Machine-learning estimates, not calculations

ML-predicted HSE06 predicts that the Ge–B complex (Ge_Si–B_Si) in 3C-SiC (remark: shallow levels aren't counted) has a charge-state transition level (0/-) referenced to the VBM of 0.4 eV.
ML-estimated HSE06 gives As on Hf's site next to F on O's site in HfO2 (space group Pca21) an association energy ((As_Hf-F_O)^2+ from As_Hf^+ + F_O^+, energy released on pairing) of 0.16 eV.
surrogate r2SCAN predicts that Cr migration by the interstitial mechanism in Al2O3 (space group C2/m) (θ-phase, charge +2) has a migration barrier of 0.77 eV.